These calculated values have been blurred a little, so none is exact

approximate HSE06 predicts that the Mg_Si-V_C complex in 4H-SiC has a transition level for 0/-1 relative to the VBM of 2.31 eV.
approximate HSE06 predicts that the C_O-N_O complex in Hf0.5Zr0.5O2 in hafnia's polar orthorhombic form, with Hf and Zr in alternate (001) planes (remark: the host may rearrange around C_O–N_O(+7); C_O–N_O(+7) may not be converged; C_O–N_O(+5) may not be converged; a level of C_O–N_O may be missing) has a +7/+5 level relative to the VBM of 1.09 eV.
approximate HSE06 gives Be at an Al site paired with an Y_Al substitution in wurtzite AlN a location of ε(0/-1) above the valence band edge of 1.18 eV.